Crystal & Symmetry & Method & Birefringence in the long-wavelength limit \\
\hline
Cs2Ce2S5 & P-6m2 & ML-r²SCAN+rVV10 shifted to the HSE06 gap & 0.261 \\